Neural-network predictions for real and hypothetical materials (not calculations):

Formula, Space group, Method, ρ × λ (worst axis) [×10⁻¹⁶ Ω m²]
Mg6Ta3TiAs3P3, "C2/m, monoclinic", ML-r²SCAN, 137
Ni2Pd5Li5, "P321, trigonal", ML-r²SCAN, 27
PrF2Al2, "P4/nmm, tetragonal", ML-r²SCAN, 178
Sr4Ni9Sn2Sb2Pd3, "R-3m, rhombohedral", ML-r²SCAN, 52